ML estimates for possibly hypothetical materials.

| Crystal | Symmetry | Theory | Predicted band gap Eg [eV] |
|---|---|---|---|
| Ge2O6Si | No. 39 | ML-GW (G0W0 from r2SCAN) | 7.82 |
| FrRbSnO3 | C2/c | ML-HSE06 hybrid DFT | 3.59 |
| LaNSi | No. 63 | ML-HSE06 hybrid DFT | 0.00 |
| AgGa5La6 | No. 71 | ML-HSE06 hybrid DFT | 0.00 |